Properties predicted by machine learning.

1. SnAu3Te4 [P-43m]: ML-r2SCAN+rVV10 elastic constant (C12) 51 GPa
2. Au2Pt3Co3Se13 [Pm]: ML-r2SCAN+rVV10 elastic constant (C12) 41 GPa
3. ScYSe2Si2 [R3]: ML-r²SCAN elastic constant (C12) 47 GPa
4. SnMg12Ca8Sb3 [P4/mmm]: ML-r²SCAN elastic constant (C12) 21 GPa
5. Hf4Ga2Au5 [P2/m]: ML-r²SCAN elastic constant (C12) 109 GPa
6. Mo2Sc2Ba2O [I4/mmm]: ML-r2SCAN+rVV10 elastic constant (C12) 35 GPa
7. Mo2In [P-3m1]: ML-r²SCAN elastic constant (C12) 131 GPa
8. Zn2Na11O8 [Pmm2]: ML-r²SCAN elastic constant (C12) 36 GPa
9. CrPdF6 [P-1]: ML-r²SCAN elastic constant (C12) 17 GPa
10. PdSn2Zr2MgBa3 [Pnma]: ML-r²SCAN elastic constant (C12) 25 GPa
11. La3N2Ge [P6/mmm]: ML-r²SCAN elastic constant (C12) 59 GPa
12. Ba3CoNi2C3 [C2/m]: ML-r²SCAN elastic constant (C12) 30 GPa
13. Fe3Sc5Si4O20 [P-1]: ML-r2SCAN+rVV10 elastic constant (C12) 112 GPa
14. Rh7SnAg7CuBa16 [P21/m]: ML-r²SCAN elastic constant (C12) 18 GPa
15. Al8PdHf3 [P6/mmm]: ML-r²SCAN elastic constant (C12) 74 GPa
16. PdNi7S16 [R-3]: ML-r2SCAN+rVV10 and r2SCAN elastic constant (C12) 53 GPa
17. GeV2O4F2 [Pnma]: ML-r2SCAN+U elastic constant (C12) 73 GPa
18. BiIrMg2 [Pca21]: ML-r²SCAN elastic constant (C12) 61 GPa
19. FeTa11B8 [F-43m]: ML-r²SCAN elastic constant (C12) 158 GPa
20. Cr2BTe [R-3m]: ML-r²SCAN elastic constant (C12) 46 GPa
21. FeCu2ScSr2O7 [Ima2]: ML-r2SCAN+U elastic constant (C12) 81 GPa
22. Cu4MgGa2 [Immm]: ML-r²SCAN elastic constant (C12) 87 GPa
23. Hg5Sn2Ge3Te15 [C2/m]: ML-r2SCAN+rVV10 elastic constant (C12) 15 GPa
24. Mo3GeSi [Cmcm]: ML-r²SCAN elastic constant (C12) 183 GPa
25. PtNb4Ta5 [P4/mmm]: ML-r²SCAN elastic constant (C12) 172 GPa
26. Ni6Sm4O19 [I23]: ML-r2SCAN+U elastic constant (C12) 98 GPa
27. W3Pt18Ga4Cr12Hf5 [C2221]: ML-r²SCAN elastic constant (C12) 137 GPa
28. Hf6Ta3Fe2Si4Mo3 [P-62m]: ML-r²SCAN elastic constant (C12) 120 GPa
29. GaLa3O6 [P21/m]: ML-r²SCAN elastic constant (C12) 81 GPa
30. Ca3P [Cmcm]: ML-r²SCAN elastic constant (C12) 16 GPa
31. Fe3Y2Ca [P4/mmm]: ML-r²SCAN elastic constant (C12) 34 GPa
32. Y2AgTe4 [Fd-3m]: ML-r2SCAN+rVV10 elastic constant (C12) 43 GPa